Calculated results with some random noise added

zinc-blende GaAs, nearest-neighbour pair of a single Se atom replacing As and Cu occupying one Ga site | approximate HSE06 | binding energy for Cu_Ga(-1) + Se_As(+1) → Cu_Ga–Se_As(0): 0.87 eV
HfSiO4 (I41/amd), vacant O site with one Al atom in place of a host Si atom as its nearest neighbour | approximate HSE06 | binding energy (positive if they attract) (Al_Si(-1) + v_O(-1) → Al_Si–v_O(-2)): -0.46 eV
4H-SiC, B_Si substitution paired with a beryllium atom occupying a silicon site | approximate HSE06 | stabilization energy of the pair in B_Si(-1) + Be_Si(-1) → B_Si–Be_Si(-2): 0.01 eV
bixbyite Sc2O3, 1NN complex of a single Mg atom replacing Sc with a single Si atom replacing Sc | approximate HSE06 | binding energy for all-neutral constituents: 4.87 eV
zinc-blende ZnS (F-43m), vacant S site paired with a missing S atom | approximate HSE06 | reaction energy gain for v_S(0) + v_S(0) → v_S–v_S(0): 0.45 eV
zircon (ZrSiO4), F_O-F_O complex | approximate HSE06 (remark: the host may rearrange around F_O–F_O(-1); the host may rearrange around F_O(-1)) | defect-pair binding energy for F_O(-1) + F_O(0) → F_O–F_O(-1): 0.54 eV
monoclinic HfO2 (P21/c), Ba on Hf's site next to interstitial F | approximate HSE06 (remark: Ba_Hf–F_i can rearrange into a lower defect; F_i can rearrange into a lower defect) | stabilization energy of the pair in Ba_Hf(-2) + F_i(-1) → Ba_Hf–F_i(-3): 0.8 eV
C (Fd-3m), Be on C's site next to O on C's site | approximate HSE06 | binding energy evaluated at the conduction band's bottom: 1.38 eV
monoclinic ZrO2, interstitial O next to a single Hf atom replacing Zr | approximate HSE06 | complex binding energy, Hf_Zr(0) + O_i(0) → Hf_Zr–O_i(0): -0.4 eV
sphalerite-type CdTe, Ga_Cd substitution beside substitutional Ag on the Cd sublattice | approximate HSE06 | neutral-state association energy: 1.99 eV
diamond cubic Si (Fd-3m), Al substituting for Si paired with a Ga atom occupying a Si site | approximate HSE06 | neutral-state association energy: 0.47 eV
bulk 2H-MoS2, vacancy left by a missing S atom next to Ti substituting for Mo | approximate HSE06 | binding energy (positive if they attract) (between neutral defects): 0.01 eV
InGaZnO4 (P2/m), Al_Zn substitutional defect as a nearest neighbour of F occupying one O site, an ordered alloy | approximate HSE06 | binding energy at E_F = the conduction band's bottom: -0.57 eV
beta-Si3N4, complex of a C_N substitution and the N vacancy | approximate HSE06 | reaction energy gain for C_N(-1) + v_N(-1) → C_N–v_N(-2): 0.04 eV
bulk hexagonal BN, H_i-H_i complex | approximate HSE06 | reaction energy gain for H_i(-1) + H_i(-1) → H_i–H_i(-2): -1.18 eV
rutile TiO2 (P42/mnm), Mg at a site normally held by Ti with a single Mg atom replacing Ti as its nearest neighbour | approximate HSE06 (remark: sensitive to the host's soft mode; Mg_Ti–Mg_Ti(-4) may not be converged) | binding energy (positive if they attract) (Mg_Ti(-2) + Mg_Ti(-2) → Mg_Ti–Mg_Ti(-4)): -0.16 eV
hexagonal La2O3, one N atom in place of a host O atom paired with substitutional Y on the La site at nearest-neighbour distance | approximate HSE06 | binding energy, neutral complex from neutral partners: 0.22 eV
zinc-blende GaP, O_P-V_P complex | approximate HSE06 (remark: O_P–v_P(-1) can rearrange into a lower defect; the host may rearrange around O_P–v_P(-1); O_P–v_P can rearrange into a lower defect; v_P can rearrange into a lower defect) | stabilization energy of the pair in O_P(0) + v_P(-1) → O_P–v_P(-1): 1.76 eV
β-Ga2O3, nearest-neighbor pair of S substituting for O and Ge on the Ga site | approximate HSE06 (remark: Ge_Ga–S_O(+5) may not be converged; the host may rearrange around Ge_Ga–S_O(+5); S_O(+4) may not be converged; the host may rearrange around S_O(+4)) | binding energy (positive if they attract) (Ge_Ga(+1) + S_O(+4) → Ge_Ga–S_O(+5)): -1.43 eV
wurtzite GaN, Cd_Ga-Li_Ga complex | approximate HSE06 | binding energy (positive if they attract) (Cd_Ga(-1) + Li_Ga(-2) → Cd_Ga–Li_Ga(-3)): -0.62 eV
bulk 2H-WS2, nearest-neighbour configuration of a single Cl atom replacing S and Mo at a site normally held by W | approximate HSE06 | charge-conserving binding energy for Cl_S(0) + Mo_W(0) → Cl_S–Mo_W(0): 0.24 eV
orthorhombic Si2N2O, complex of an interstitial H atom and an empty O lattice site at nearest-neighbour separation | approximate HSE06 | complex binding energy for total charge -2: 0.11 eV
α-quartz SiO2, N on the O sublattice as a nearest neighbour of one N atom in place of a host O atom | approximate HSE06 | association energy for N_O(0) + N_O(+1) → N_O–N_O(+1): 2.55 eV
wurtzite ZnO, first-neighbour pair formed by a single Mg atom replacing Zn and a single Ag atom replacing Zn | approximate HSE06 | energy lowering upon pairing, Ag_Zn(+1) + Mg_Zn(0) → Ag_Zn–Mg_Zn(+1): -0.3 eV